Output of a DFT surrogate for possibly hypothetical materials (not simulated directly)

With ML-DFT-r2SCAN, we obtain for Bi₃Ni deposited on a-HfO₂ (remark: a learned potential made the glass) a work of separation with slabs frozen at the interface geometry of 0.2 J/m2.
Calculations on vacancy-mediated Li self-diffusion in Li₄NbSe₇Si₂ [P1̄] (ion charge: 1, path: the easiest) with ML-r2SCAN on a learned potential's paths yield an activation barrier for hopping of 0.4 eV.
With ML-DFT-HSE06, we obtain for Rb4SrMg3F12 [R-3m] a predicted E_gap of 9.0 eV.
Calculations on potassium carbide (KC₂) [P6/mmm] with ML-DFT-r2SCAN yield a bulk modulus B of 65 GPa.
Calculations on the (10-10) surface of Ca2ZnTeSe2 [P63mc] with ML-r2SCAN+rVV10 yield a surface energy σ of 0.6 J/m2.
With ML-DFT-HSE06, we obtain for CsK₂Mo₃O₂₄P₆ [P3̄m1] a predicted E_gap of 0.8 eV.
Calculations on Bi₃HfIrNi₃O₈ [P3̄m1] with ML-r2SCAN+U yield a bulk modulus B of 136 GPa.
Calculations on non-crystalline Ta₇₉Si₁₈Al₃ with ML-DFT-r2SCAN (remark: a learned potential made the glass) yield an E_form of -0.1 eV atom⁻¹.
With ML-r2SCAN+rVV10 with HSE06 band edges, we obtain for TiAl(101) bonded to YAlO₃(001) (orthorhombic perovskite structure) an n-type Schottky barrier of 2.8 eV.
Calculations on antisite C on the H sublattice (CH) in C₉H₁₄O₃ [P1̄] with ML-DFT-HSE06 (remark: further charges may be stable) yield an acceptor ionization energy (−/0) of 4.0 eV.
With ML-DFT-HSE06, we obtain for GaHSe₂ [I4̄2d] an electronic part of the relative permittivity (εel) of 5.8.
With ML-DFT-r2SCAN, we obtain for Ba8LaNd3Ta4O24 [R3] an effective hole mass of 5 m₀.
Calculations on yttrium indium selenide (YInSe₃) [R3m] with ML-r2SCAN+rVV10 (remark: without LO-TO splitting) yield an ω_max(Γ) of 241 cm^-1.
Calculations on intermetallic IrIn₈Bi₂ [P1̄] with ML-DFT-r2SCAN yield a predicted E_gap of 0.0 eV.
Calculations on the (110) surface of Ni2RuPd [Fm-3m] with ML-DFT-r2SCAN yield a CO adsorption energy (r2SCAN) of -2.1 eV.
With ML-DFT-HSE06, we obtain for TeS₂ (tellurium disulfide) [Fdd2] a predicted E_gap of 2.1 eV.